Surrogate-model predictions

Q: What does ML-estimated r2SCAN+rVV10 give for Cd(0001) on NiSi(011) (MnP structure) (remark: this method has passed no lab check, and failed one on pairs that react)?
A: The work of separation is 1.59 J/m².

Q: What does ML-estimated r2SCAN+rVV10 give for a ZrSi2(010) (Cmcm)/BaCu2S2(100) (Pnma) junction (remark: this method failed a lab check: work of separation)?
A: The work of separation is 2.62 J/m².

Task: estimate the ML-estimated r2SCAN+rVV10 result for TiN(001) on Ti-ended Ti2GaC(0001) (211 MAX structure) (remark: this method has passed no lab check, and failed one on pairs that react).
Answer: work of separation 2.99 J/m²

Q: What does ML-estimated r2SCAN+rVV10 give for a HfRu(110) (Pm-3m)/RbIO3(11-20) (R3m) junction (remark: this method failed a lab check: work of separation)?
A: The work of separation is 5.21 J/m².

Task: estimate the ML-estimated r2SCAN+rVV10 result for a PrHg(110) (Pm-3m)/BN(110) (F-43m) junction (remark: this method failed a lab check: work of separation).
Answer: work of separation 1.14 J/m²

Task: estimate the ML-estimated r2SCAN+rVV10 result for Pt(111) on top of C40-type VSi2(11−21) (remark: this method has passed no lab check, and failed one on pairs that react).
Answer: work of separation 4.64 J/m²

Q: What does ML-estimated r2SCAN+rVV10 give for Pm-3m ScAl3(111) on I-4 Ti3Ge(101)?
A: The work of separation is 2.87 J/m².

Q: What does ML-estimated r2SCAN+rVV10 give for a TaB2(10-11) (P6/mmm)/Cu3Sn(001) (Pmmn) junction?
A: The work of separation is 2.01 J/m².

Q: What does ML-estimated r2SCAN+rVV10 give for P42/mnm MoO2(101) on Cmc21 Zn2PN3(100) (remark: this method failed a lab check: work of separation)?
A: The work of separation is 2.14 J/m².

Q: What does ML-estimated r2SCAN+rVV10 give for Al(001) on top of wolframite-type MgWO4(−111) (remark: this method failed a lab check: a work of adhesion's change between two substrates)?
A: The work of separation is 1.26 J/m².

Task: estimate the ML-estimated r2SCAN+rVV10 result for Pm-3m Pd3Sn(100) on Fm-3m Pt(100).
Answer: work of separation 4.46 J/m²

Q: What does ML-estimated r2SCAN+rVV10 give for a LaCd(100) (Pm-3m)/AlSb(100) (F-43m) junction (remark: this method failed a lab check: work of separation)?
A: The work of separation is 2.14 J/m².

Q: What does ML-estimated r2SCAN+rVV10 give for I4/mmm NbGa3(001) on Pa-3 PtAs2(100) (remark: this method failed a lab check: work of separation)?
A: The work of separation is 2.28 J/m².

Task: estimate the ML-estimated r2SCAN+rVV10 result for Pm-3m ScPt3(100) on P63/mmc BaAgP(10-10) (remark: this method failed a lab check: work of separation).
Answer: work of separation 2.25 J/m²

Q: What does ML-estimated r2SCAN+rVV10 give for a Pd13Te3(111) (Fd-3m)/Sc2O2S(0001) (P63/mmc) junction (remark: this method failed a lab check: work of separation)?
A: The work of separation is 1.01 J/m².

Task: estimate the ML-estimated r2SCAN+rVV10 result for a Ti2InN(0001) (P63/mmc)/CaZn2P2(0001) (P-3m1) junction (remark: this method failed a lab check: work of separation).
Answer: work of separation 2.89 J/m²

Task: estimate the ML-estimated r2SCAN+rVV10 result for a Ta2N(0001) (P-31m)/RbPrSe2(0001) (R-3m) junction (remark: this method failed a lab check: work of separation).
Answer: work of separation 0.73 J/m²

Q: What does ML-estimated r2SCAN+rVV10 give for a TiO(20-1) (C2/m)/NdSe(100) (Fm-3m) junction?
A: The work of separation is 1.59 J/m².

Q: What does ML-estimated r2SCAN+rVV10 give for Pnma Sb2S3(100) on Ibam SiS2(010)?
A: The work of separation is 0.16 J/m².

Task: estimate the ML-estimated r2SCAN+rVV10 result for a TiGe2(001) (Fddd)/AlAsO4(0001) (P3121) junction (remark: this method failed a lab check: work of separation).
Answer: work of separation 1.53 J/m²

Q: What does ML-estimated r2SCAN+rVV10 give for a PdGe(011) (Pnma)/Al(111) (Fm-3m) junction?
A: The work of separation is 1.78 J/m².

Q: What does ML-estimated r2SCAN+rVV10 give for a CoGa3(100) (P42/mnm)/PtAs2(110) (Pa-3) junction (remark: this method failed a lab check: work of separation)?
A: The work of separation is 2.06 J/m².

Task: estimate the ML-estimated r2SCAN+rVV10 result for Fm-3m Pd(100) on Pnnm RuP2(101) (remark: this method failed a lab check: work of separation).
Answer: work of separation 3.43 J/m²

Q: What does ML-estimated r2SCAN+rVV10 give for Y(0001) on LaAlO3(10−14) (rhombohedral perovskite structure) (remark: this method failed a lab check: a work of adhesion's change between two substrates)?
A: The work of separation is 2.05 J/m².